ML-DFT-r2SCAN gives Sr2SiCsO6 (P21/c) a predicted V(dE_g/dV) of -0.48 eV.

ML-DFT-r2SCAN gives AlBaSbO5 (C2/c) a predicted V(dE_g/dV) of -9.28 eV.

ML-r²SCAN+rVV10 gives C12H11ClN2O (P21) a predicted V(dE_g/dV) of 1.14 eV.

ML-DFT-r2SCAN predicts that MnAc3O6 (P2/m) has a predicted V(dE_g/dV) of 0.33 eV.

ML-DFT-r2SCAN gives Sc3SiS6 (R-3) a predicted V(dE_g/dV) of 1.79 eV.

ML-r²SCAN+rVV10 gives C16H16SrO5S (Cmc21) a predicted V(dE_g/dV) of 1.23 eV.

ML-DFT-r2SCAN predicts that VTaCaK2O7 (C2) has a predicted V(dE_g/dV) of -0.23 eV.

ML-r²SCAN+U predicts that RhCo8Al7Mg8O32 (Imma) has a predicted V(dE_g/dV) of -1.35 eV.

ML-r²SCAN+rVV10 gives Fe5H12CdCl3N (Cc) a predicted V(dE_g/dV) of 0.58 eV.

ML-DFT-r2SCAN gives CdBe3Ca2Ge6P12 (I-4) a predicted V(dE_g/dV) of 1.09 eV.

ML-r²SCAN+rVV10 gives SrSeS4 (P-1) a predicted V(dE_g/dV) of 1.69 eV.

ML-DFT-r2SCAN predicts that Rb2Sb2Se3O9F2 (Cm) has a predicted V(dE_g/dV) of 0.72 eV.

ML-DFT-r2SCAN gives ZnCdGe2P4 (I-4) a predicted V(dE_g/dV) of -3.70 eV.

ML-r²SCAN+rVV10 gives Bi17As3Pb14Se44 (P-1) a predicted V(dE_g/dV) of 2.03 eV.

ML-r²SCAN+U predicts that Rb2MnP4O12 (P21/c) has a predicted V(dE_g/dV) of 0.45 eV.

ML-r²SCAN+rVV10 predicts that ScI3 (R-3) has a predicted V(dE_g/dV) of 2.39 eV.